Estimates, from a fitted model

Columns: ML-estimated energy gap [eV]; ML-estimated total thermal conductivity [W/(m K)]
Eu5Sb6Al2 = 0.46 1.25
MnB2S2N2 = 2.64 10.5
Si0.4Sn0.6Se2 = 1.87 1.70
Bi7Ag2BCl4O11 = 2.61 0.61
R-3m Ba0.03O8Sr2.97V2 = 3.75 2.12
Li5PCl1.8Br0.2 = 2.67 2.18
TlH5I2O6F4 = 3.94 0.61
K2ZnTe0.3S1.7 = 3.34 1.12
Zn0.6Cd0.4SiAs2 = 1.77 4.64
TaCsS3 = 1.15 0.80
GaSiAgTe4 = 1.47 1.10
Ge0.4Zr0.6O2 = 5.39 6.5
C2/c Al2Sr3P4 = 1.97 2.46
Cs4Cu0.04Cd0.96Se4HO0.5 = 1.88 0.425
MnAgAuGeS4 = 2.11 0.55
La2Ba3P4Se16 = 2.31 0.69